At the ML-r2SCAN+rVV10 with HSE06 band edges level, Ca (111) bonded to Si2N2O (110) (sinoite type) shows an n-SBH of 3.05 eV.
According to ML-r2SCAN+rVV10 with HSE06 band edges, Re (0001) bonded to C (001) (diamond structure) has an n-SBH of 4.37 eV.
According to ML-r2SCAN+rVV10 with HSE06 band edges, Mo (110) bonded to MgCO3 (10−14) (calcite type) has an n-SBH of 2.32 eV.
According to ML-r2SCAN+rVV10 with HSE06 band edges, Pd (001) bonded to ThO2 (110) (fluorite type) has an n-SBH of 3.66 eV.
According to ML-r2SCAN+rVV10 with HSE06 band edges, Nb (110) bonded to CeO2 (111) (fluorite type) has an n-SBH of 0.67 eV.
According to ML-r2SCAN+rVV10 with HSE06 band edges, TiAl(101) on YPO4(100) (zircon structure) has an n-SBH of 3.06 eV.
According to ML-r2SCAN+rVV10 with HSE06 band edges, Ag(001) on BeAl2O4(100) (olivine structure) has an n-SBH of 5.27 eV.
According to ML-r2SCAN+rVV10 with HSE06 band edges, Au (111) bonded to LaScO3 (100) (orthorhombic perovskite type) has an n-SBH of 3.16 eV.
At the ML-r2SCAN+rVV10 with HSE06 band edges level, Ir (111) bonded to KCl (110) (rock salt type) shows an n-SBH of 3.27 eV.
At the ML-r2SCAN+rVV10 with HSE06 band edges level, Ru (0001) bonded to ZnTiO3 (0001) (ilmenite type) shows an n-SBH of 1.81 eV.
According to ML-r2SCAN+rVV10 with HSE06 band edges, Tl (0001) bonded to ZrSiO4 (101) (zircon type) has an n-SBH of 2.65 eV.
According to ML-r2SCAN+rVV10 with HSE06 band edges, Mo (110) bonded to Bi2O3 (010) (bismite type) has an n-SBH of 0.97 eV.
At the ML-r2SCAN+rVV10 with HSE06 band edges level, Re (0001) bonded to Na2O (110) (antifluorite type) shows an n-SBH of 0.40 eV.
At the ML-r2SCAN+rVV10 with HSE06 band edges level, Na (110) bonded to SiC (10−10) (4H structure) shows an n-SBH of 1.66 eV.
According to ML-r2SCAN+rVV10 with HSE06 band edges, Rh(001) on LaScO3(010) (orthorhombic perovskite structure) has an n-SBH of 3.37 eV.
According to ML-r2SCAN+rVV10 with HSE06 band edges, Cu(001) on CaSnO3(001) (orthorhombic perovskite structure) has an n-SBH of 0.78 eV.